# Neural-network predictions for possibly hypothetical materials

Crystal  Space group  System  Theory  Specific surface energy [J/m^2]
In4PbSe8  P-4  (210)-oriented surface  ML-r²SCAN+rVV10  0.44